Calculated results with some random noise added

monoclinic ZrO₂, substitutional Si on the Zr site complexed with substitutional Al on the Zr site by approximate DFT-HSE06 -> transition level ε(0/-1) measured from the VBM 1.06 eV